Surrogate-model predictions

compound	theory	remark	work of separation [J m⁻²]
tetragonal NbRu (111) deposited on hexagonal ScB2 (10-11)	ML-estimated r2SCAN+rVV10	-	3.8
cubic HfB12 (100) deposited on cubic BaSe (100)	ML-estimated r2SCAN+rVV10	this method failed a lab check: work of separation	0.9
hexagonal Ti3Se4 (10-10) deposited on hexagonal ZnO (10-10)	ML-estimated r2SCAN+rVV10	this method failed a lab check: work of separation	1.4
cubic Ca (100) deposited on hexagonal Ru (0001)	ML-estimated r2SCAN+rVV10	-	2.4